At the ML-r2SCAN level, Ca15PoS14 [P-3m1] shows an isotopically pure average lattice thermal conductivity at room temperature (r2SCAN, BTE) of 6 W/m-K.
At the ML-r2SCAN level, amorphous Ta54Al31Y15 oxide (remark: a learned potential made the glass) shows a dielectric constant κ (static) of 15.